A machine-learned model estimated all of the following values to approximate the stated functional; they are not calculations or measurements. Some random noise has been added.

Question: For W substituting for In adjacent to Be occupying one Ga site in crystalline InGaZnO4, with Ga and Zn ordered in rows (remark: all defects neutral), what is the defect-defect binding energy in surrogate HSE06? Answer: 1.25 eV.
With surrogate HSE06, the defect-pair binding energy (all species neutral, positive for attraction) for C on the O sublattice as a nearest neighbour of interstitial Na in Ga2O3 (C2/m) is 1.1 eV.
[surrogate r2SCAN] The segregation energy (dopant energy at the best interface site minus that inside the semiconductor) for a single Nb interstitial at an interface site in the YB2/Si(111) stack (remark: an idealized interface) is -0.8 eV.
For Sn at a site normally held by Ge at the interface of Ge(001) with an overlayer of HfRh (remark: an idealized interface), we find the surrogate r2SCAN interfacial segregation energy (energy at the preferred interface site, taking the semiconductor interior as zero) to be about -0.44 eV.
Result for F at an interstitial site where Ca5Ge3 meets Si(110) (remark: an idealized interface), surrogate r2SCAN level, segregation energy (negative when the best interface site is more stable than a site inside the semiconductor): -3.8 eV.
Q: What is the surrogate HSE06 binding energy (drop in energy from two distant neutral defects to one neutral pair) for the nearest-neighbour pair of Ti occupying one La site and the Bi_La substitutional defect in hexagonal La2O3? A: about 0.59 eV.
Here the work of separation for the Ir(111)/HfO2(110) (polar orthorhombic hafnia structure) stack with O at 5.5 atoms per nm² between the layers (remark: not checked against measurements) is given by surrogate r2SCAN as 0.5 J/m2.
The surrogate r2SCAN number for the work of separation (relaxed separated slabs minus the joined interface, per unit area, with the impurity on its preferred side) of the TiAl(101)/La2SiO5(-101) (X1 oxyorthosilicate structure) boundary decorated with an amount of O equivalent to 0.30 ML (remark: not checked against measurements) is 1.0 J/m².
[surrogate r2SCAN] The relaxed work of adhesion for a film of Nb(110) on Ta2B(101) (CuAl2 structure) with 3.4 atoms/nm² of Zr at the interface (remark: not checked against measurements) is 2.74 J/m2.
With surrogate HSE06, the cumulative binding energy for the Zn2SV cluster in Ge (remark: all defects neutral) is about 4.29 eV.
